Estimates for ideal, clean interfaces

When KHoS2(10-14) [R-3m] on ZnF2(101) [P42/mnm] is calculated with estimated r2SCAN+rVV10, the work of separation is 0.75 J/m².